Learned estimates of DFT results for real and hypothetical materials

ML-DFT-r2SCAN run on Ti2In5 contact on Si (001), with Al segregation finished: interface energy = 0.89 J/m²
ML-DFT-r2SCAN run on Sr5Ge3 on Ga2AsSb(001) finished: interface energy = -0.68 J/m²
ML-DFT-r2SCAN run on TiCu2Al contact on InAs (001) finished: interface energy = 0.77 J/m²
ML-DFT-r2SCAN run on Ag3Sn on GaSb(110) finished: interface energy = 0.56 J/m²
ML-DFT-r2SCAN run on ErAs on AlSb(001) finished: interface energy = 0.79 J/m²
ML-DFT-r2SCAN run on α-FeSi2 on AlGaN2(0001) finished: interface energy = 1.06 J/m²
ML-DFT-r2SCAN run on RhAs contact on Ga2AsP (001) finished: interface energy = 0.85 J/m²
ML-DFT-r2SCAN run on NbPt2 contact on Si (111), with Zr segregation finished: interface energy = -0.28 J/m²